A fitted model's guesses for known or invented materials:

Task: estimate the ML-r²SCAN+rVV10 with HSE06 band edges result for Im-3m V(100) on Cmce P(010) (remark: this method failed a lab check).
Answer: Schottky barrier to the conduction band 0.33 eV

Q: What does ML-r2SCAN meta-GGA give for Cu4Pd2Pt3 (C2, No. 5)?
A: The K0 is 202 GPa.

Task: estimate the ML-r2SCAN meta-GGA result for ScGa2 on β-Ga2O3(100).
Answer: interfacial energy -1.46 J/m2

Task: estimate the ML-r²SCAN+rVV10 result for C13H10Br2N2O (C2/c, No. 15).
Answer: estimated energy band gap 3.10 eV